ML estimates for known or invented materials:

the TaRuS4 bilayer was studied in ML-r2SCAN+rVV10 (remark: this method failed a lab check), where its work of separation equals 0.364 J/m².
A Mn-on-Ti substitution (Mn(Ti)) in Ti2Tb2O5S2 [I4/mmm] (at the allowed chemical potentials that minimize its formation energy) was studied in ML-r2SCAN with HSE06 band edges (remark: further charges may be stable), where its formation energy with Fermi level in mid gap equals 0.62 eV.
Within ML-r2SCAN, Cs3As12Cl12At [R-3m] is found to have a hole mass of 1.66 m_e.
the cubic LaSn3(110)/orthorhombic Ca3GeO(001) interface was studied in ML-r2SCAN+rVV10 with HSE06 band edges (remark: this method failed a lab check), where its electron barrier equals 0.72 eV.
A dilute Ge dopant in bcc niobium was studied in ML-r2SCAN, where its heat of solution from its element equals -1.02 eV.
BaCa2Zr2O7 [R32] was studied in ML-r2SCAN, where its estimated band gap equals 3.93 eV.
a-Al2O3 with a crystalline Pt3Hf overlayer, interfacial oxygen 7 nm⁻² was studied in ML-r2SCAN (remark: a learned potential made the glass; this method failed a lab check), where its effective work function equals 5.66 eV.
Within ML-r2SCAN+U, the (2-11) surface of Nd3CuO6 [P-1] (remark: 4f levels left out) is found to have an ionization energy of 5.89 eV.
A dilute Se dopant in silver [Fm-3m] was studied in ML-r2SCAN, where its heat of solution from its element equals 0.14 eV.
Ru2Fe4Sr6Cs9O22 [C2/m] was studied in ML-PBEsol, where its phonon-limited resistivity at 300 K equals 175 μΩ cm.
Within ML-r2SCAN+rVV10, Ga8Sc2Te3S12 [P-42m] (remark: without LO-TO splitting) is found to have a highest zone-center phonon frequency of 427 cm-1.
Within ML-r2SCAN+rVV10, the cubic GaN(110)/cubic CsBr(110) interface (remark: this method failed a lab check) is found to have a work of separation of 0.51 J/m².
Within ML-r2SCAN, amorphous Si26.5Ta5.8O67.6 (remark: a learned potential made the glass) is found to have an estimated gap with tail states of 4.38 eV.
VWC2 (10-14) [R-3m] was studied in ML-RPBE, where its adsorption energy of C by RPBE equals 2.74 eV.
CsCl-type CdPr was studied in ML-r2SCAN, where its shear modulus equals 20.4 GPa.
Within ML-r2SCAN with HSE06 band edges, the interface between HfW2 and H-terminated diamond(110) (remark: this method failed a lab check) is found to have an electron barrier of 4.74 eV.
RhNi2AlO5 [C2/m] was studied in ML-HSE06, where its estimated band gap equals 3.27 eV.
Ti15PbO32 [P-4m2] was studied in ML-r2SCAN and HSE06, where its static dielectric constant equals 44.2.
Mn2Ba3TeO9 [P-3c1] was studied in ML-r2SCAN, where its mean electron effective mass equals 4.4 m_e.
Within ML-r2SCAN and r2SCAN+rVV10, CsIn5Te8 [P-42m] is found to have a static dielectric constant of 12.6.
Within ML-HSE06, on the structure from r2SCAN+rVV10, Cs2SiN2 [Ibam] is found to have an electronic permittivity in HSE06 of 3.96.
the MoSSe monolayer (Se side down)/NbSe2 interface was studied in ML-r2SCAN+rVV10, where its unrelaxed work of separation equals 0.32 J/m².
Within ML-r2SCAN, CaMn2Si2N [P4/mmm] is found to have a shear modulus of 78 GPa.
Within ML-r2SCAN with HSE06 band edges, interstitial H (H(i)) in GaBeCuSe3 [Cm] (at the allowed chemical potentials that minimize its formation energy) (remark: further charges may be stable) is found to have a formation energy with Fermi level in mid gap of 1.78 eV.